Read every value below as a machine-learned estimate of what the stated method would give, not as a calculation or measurement. Some random noise has been added.

Within surrogate HSE06, the pairwise binding energy for the 1NN complex of the Cl-on-O substitution with Cl substituting for O in cuprite Cu2O (remark: all defects neutral) comes to about 0.71 eV.
System: Ru on the Be sublattice paired with Nb at a site normally held by Be at nearest-neighbour distance in wurtzite BeO; functional: surrogate HSE06; neutral-pair binding energy: 2.4 eV.
With exchange and correlation described by surrogate HSE06, the pairing energy (isolated neutral defects minus neutral pair, positive if bound) for the Si monovacancy as a nearest neighbour of one Na atom in place of a host N atom in orthorhombic Si2N2O is 5.3 eV.
Result for a defect pair in SnO (P4/nmm) with an extra Ag atom between lattice sites next to P on the O sublattice, surrogate HSE06 level, pairing energy (isolated neutral defects minus neutral pair, positive if bound): about 1.2 eV.
With exchange and correlation described by surrogate HSE06, the association energy (energy released on pairing, with all species neutral) for a defect pair in GaAs with a single P atom replacing As next to a single O atom replacing As is about 0.5 eV.
If surrogate HSE06 is used for substitutional Mo on the Zn site next to substitutional Si on the Zn site in zinc-blende ZnS, the resulting neutral binding energy (referenced to the two isolated neutral defects, positive if pairing is favoured) is 0.8 eV.
Result for anatase TiO2 containing vanadium at an interstitial site and a single Pd interstitial as nearest neighbours, surrogate HSE06 level, neutral complex binding energy: about 0.94 eV.
We consider the P-on-S substitution and an interstitial Ru atom side by side in bulk 2H-WS2, for which the surrogate HSE06 pair binding strength (energy by which the neutral pair lies below its separate neutral constituents) is 2.02 eV.
For a system consisting of an interstitial Zr atom directly beside an extra Zn atom between lattice sites in Hf0.5Zr0.5O2 in hafnia's polar orthorhombic form, with Hf and Zr in alternate (001) planes (remark: all defects neutral), the surrogate HSE06 pairwise binding energy is -0.9 eV.
The predicted neutral-pair binding energy (positive when the pair is more stable than its separate neutral parts) for a defect pair in zinc-blende AlAs with an interstitial H atom next to a single S atom replacing As, using surrogate HSE06, is about 1.31 eV.
The table lists the surrogate HSE06 pair binding energy for interstitial O and C at a site normally held by O side by side in polar orthorhombic HfO2 (remark: all defects neutral) as about 3.29 eV.
If you need the neutral complex binding energy for substitutional Ba on the Ti site adjacent to In occupying one Ti site in rutile TiO2, surrogate HSE06 gives about -0.7 eV.
In the surrogate HSE06 description of a single Ta interstitial next to the As_O substitutional defect in cuprite Cu2O, the complex binding energy (sum of the two neutral formation energies minus that of the neutral pair) is about 1.1 eV.
The surrogate HSE06 value of the neutral-pair binding energy (positive when the pair is more stable than its separate neutral parts) for the Li_i defect and an extra Cr atom between lattice sites side by side in quartz-type GeO2 is 0.4 eV.
With exchange and correlation described by surrogate HSE06, the binding energy (energy released when two neutral defects form a neutral pair) for B at a site normally held by In with Zr occupying one In site as its nearest neighbour in InP is 0.26 eV.
